Surrogate-model predictions

Pm-3m BaMoO3(100) on P-4m2 InGaP2(100) [zincblende (110)] was studied in ML-r²SCAN+rVV10 (remark: this method failed a lab check: work of separation), where its interfacial work of separation equals 1.1 J m⁻².
P6₃/mmc Tb(0001) on top of Fm-3m Rb₂PtCl₆(111) was studied in ML-r²SCAN+rVV10 (remark: this method failed a lab check: work of separation), where its interfacial work of separation equals 2.1 J m⁻².
Pm-3m Cu₃Au(110) on top of Pm-3m Ti₃AlN(111) was studied in ML-r²SCAN+rVV10, where its interfacial work of separation equals 3.5 J m⁻².
Fm-3m Ir(111) on C2/m ZnV2O6(10-1) was studied in ML-r²SCAN+rVV10 (remark: this method failed a lab check: work of separation), where its interfacial work of separation equals 1.2 J m⁻².
Within ML-r²SCAN+rVV10, Fm-3m Pt(110) on top of Fm-3m Mg₂Ge(110) (remark: this method failed a lab check: work of separation) is found to have an interfacial work of separation of 3.8 J m⁻².
Within ML-r²SCAN+rVV10, P6₃/mmc Na₃Sb(0001) on top of Cmc2₁ Al₄CO₄(110) is found to have an interfacial work of separation of 1.1 J m⁻².
Within ML-r²SCAN+rVV10, P6₃/mcm Ta₅N₆(0001) on top of P-42₁c Pd₄Se(100) is found to have an interfacial work of separation of 3.6 J m⁻².
I41/amd ThCl4(001) on P4/nmm PbClF(001) was studied in ML-r²SCAN+rVV10, where its interfacial work of separation equals 0.2 J m⁻².
Within ML-r²SCAN+rVV10, I4/mcm Ta2Si(112) on Cmcm YSi(001) is found to have an interfacial work of separation of 3 J m⁻².
Within ML-r²SCAN+rVV10, Fm-3m Rb2O(110) on Pnma LaYO3(100) is found to have an interfacial work of separation of 1 J m⁻².
C2/m Nb₆C₅(110) on top of R3m NiS(11-20) was studied in ML-r²SCAN+rVV10, where its interfacial work of separation equals 2.8 J m⁻².
Within ML-r²SCAN+rVV10, Fm-3m ThN(100) on top of F-43m AgI(110) (remark: this method failed a lab check: work of separation) is found to have an interfacial work of separation of 1.1 J m⁻².
Within ML-r²SCAN+rVV10, Pm-3m TiRe(111) on top of Fm-3m MgSe(100) (remark: this method failed a lab check: work of separation) is found to have an interfacial work of separation of 1.8 J m⁻².